Estimated by a model fitted to DFT

ML-predicted r2SCAN+rVV10 predicts that R-3m KBiS2 (10-14) with a P-4m2 InGaP2 (100) [zincblende (110)] overlayer has a work of separation per unit area of 0.65 J/m2.